README: all listed values are machine-learned estimates of what the stated method would give and should not be cited as calculations or measurements. Some random noise has been added.

Going by ML-predicted r2SCAN+rVV10, the film-substrate work of separation (including relaxation, with the impurity remaining on the surface where it is more stable) for a layer of tantalum(110) on a substrate of molybdenum disilicide-structured molybdenum disilicide (001) with 6.5 atoms of Zr per square nanometre sandwiched between them (remark: this method has passed no lab check, and failed one on pairs that react) should be 3.7 J/m^2.
The predicted cluster binding energy (isolated neutral vacancy and dopants minus the neutral cluster) for a dopant-vacancy complex of composition BSn3V in germanium (Ge), using ML-predicted DFT-HSE06, is 1.77 eV.
ML-predicted DFT-HSE06 | a vacancy of Cu next to Si on O's site in Cu2O (Pn-3m) | complex binding energy for neutral defects (> 0 is attractive) | 0.9 eV
ML-predicted DFT-HSE06 defect-pair binding energy (all species neutral, positive for attraction) for a complex of an adsorbed H atom and a single Ga atom replacing Mo at nearest-neighbour separation in monolayer molybdenum diselenide: 1.67 eV.
The ML-predicted DFT-r2SCAN data give the relaxed adhesion energy (work per area to split the interface, minimized over which surface keeps the impurity) for calcium(111) bonded to Ti-ended 211 MAX-structured Ti2AlC(0001) with 7.2e14 C atoms per square centimetre in between (remark: not checked against measurements) as 3.05 J/m^2.
The pair binding energy for neutral pair from neutral constituents (positive = bound) that ML-predicted DFT-HSE06 assigns to a vacancy–H defect pair (V_O–H_i) in Cu2O (Pn-3m) is 1.5 eV.
For a system consisting of the Zn-Sr pair (Zn_i–Sr_Ge) in diamond-cubic germanium (Fd-3m, cubic), the ML-predicted DFT-HSE06 E_bind (> 0 is attractive) for neutral defects is 3.1 eV.
The ML-predicted DFT-HSE06 functional places the association energy for neutral pair from neutral constituents (energy cost of separating the pair) for the (Zn_i–V_Al) defect complex in rhombohedral lanthanum aluminate at about 10.27 eV.
